Surrogate-model predictions

formula, space group, system, method, result
zinc-blende GaAs, F-43m, Ga on As's site next to interstitial Ni, ML-estimated HSE06, E_bind (isolated defects minus complex) for Ga_As^0 + Ni_i^+ → (Ga_As–Ni_i)^+ 0.94 eV
HfZrO4, Pc, "B on Hf's site next to Sc on Hf's site, an ordered alloy", surrogate HSE06, E_bind (isolated defects minus complex) for B_Hf^+ + Sc_Hf^0 → (B_Hf–Sc_Hf)^+ 1.1 eV